Estimates, from a fitted model

Columns: ML-estimated heat conductivity [W/(m K)]; ML-estimated Debye temperature θ_D [K]; ML-estimated highest zone-center phonon frequency [cm⁻¹]
Sr3Sb2H2O9, 2.24, 380, 1936
Sn0.001Pb0.17Se1.829, 0.56, 150, 258
K7CdCl9, 1.35, 210, 208
MgP, 3.64, 460, 407
Bi2Pd2O7, 3.80, 360, 652
Fe0.87Yb0.13BO3, 8.8, 590, 1303
K3Bi2I6Cl3, 0.276, 130, 216
ZrCuSb, 14.4, 320, 237